Machine-learning estimates, not calculations

Crystal & Space group & System & Method & Result \\
\hline
bulk hexagonal BN & - & nearest-neighbour pair of Cd on the B sublattice and the Li_B substitutional defect & surrogate HSE06 & neutral complex dissociation energy 2.09 eV \\
α-quartz SiO2 & - & Ag on Si's site next to As on Si's site & surrogate HSE06 & binding energy (positive if they attract) (Ag_Si(-3) + As_Si(-1) → Ag_Si–As_Si(-4)) -1.29 eV \\
wurtzite GaN & - & complex of substitutional Lu on the Ga sublattice and S on the N site & ML-predicted HSE06 & binding energy at E_F = the conduction band's bottom -0.16 eV \\
α-Al2O3 & - & extra, interstitial Cu atom beside In at an Al site & surrogate HSE06 & binding energy of the neutral pair 1.08 eV \\
Cu2O & Pn-3m & Ge on Cu's site next to interstitial Li & ML-HSE06 & binding energy of the complex formed via Ge_Cu(+1) + Li_i(+1) → Ge_Cu–Li_i(+2) -0.57 eV \\
rutile TiO2 & - & nearest-neighbour pair of one Co atom in an interstitial position and the H_i defect & estimated HSE06 & binding energy of the complex formed via Co_i(0) + H_i(0) → Co_i–H_i(0) 0.15 eV \\
rock-salt MgO & - & Mn on the Mg sublattice adjacent to H at an interstitial site & ML-HSE06 & binding energy of the pair in charge state 0 1.44 eV \\
monoclinic ZrO2 & - & Al on Zr's site next to W on Zr's site & ML-predicted HSE06 & neutral-state association energy 3 eV \\